Rough figures, taken from calculations and perturbed at random.

The short answer is that the approximate HSE06 pair binding energy (> 0 is attractive) for Fermi level at the host's own trapped hole's level for Hf on La's site next to a vacancy of La in hexagonal La2O3 (P-3m1) (remark: the host may rearrange around v_La(0)) is 0.56 eV.
The short answer is that the approximate HSE06 pair binding energy (> 0 is attractive) for neutral pair from neutral constituents for the complex formed by a vacant S site and Ag substituting for Zn in zincblende ZnS is about 2.43 eV.
With the approximate r²SCAN+rVV10 with HSE06 band edges functional, the CBM of Bi2O2Se relative to GaAs for the Bi2O2Se(103)/GaAs(110) heterojunction works out to -0.95 eV.
The short answer is that the approximate r²SCAN with HSE06 band edges electron injection barrier for Co2Si on Si(001), with segregated In (remark: this method failed its lab check) is 0.5 eV.
As for Re migration by the vacancy mechanism in Nb (Im-3m, bcc, on Nb's site, paired with a vacancy of Nb), the binding energy of the solute-vacancy pair (positive when bound) with approximate r2SCAN comes out at 0.23 eV.
The approximate r2SCAN prediction for the pair binding energy (> 0 is attractive) for (S_{As}-Va_{Ga})[2-] from S_{As}[+] + Va_{Ga}[3-] of the complex formed by a vacant Ga site and S substituting for As in CuAu-type InGaAs2 (ordered arrangement of the alloy atoms) (remark: v_Ga can rearrange into a lower defect) is 1.15 eV.
The approximate r2SCAN energy barrier for migration along [3 -1 0] for Si-vacancy-assisted migration of Si-site Ge in C54 TiSi2 (Fddd) is about 0.61 eV.
Approximate r²SCAN+rVV10 work of interfacial separation per unit area for an Au(111)/NbN(110) (rock salt structure) stack: about 2.31 J/m2.
Next is Zn-vacancy-assisted migration of Zn-site Ti in zincblende ZnTe (F-43m, q = 0), where approximate HSE06 puts the three-dimensional migration energy at 1.09 eV.
Approximate r²SCAN+rVV10 with HSE06 band edges VBM of SmSF relative to InP for the SmSF(001)/InP(100) heterojunction (remark: 4f levels left out): about -2.5 eV.
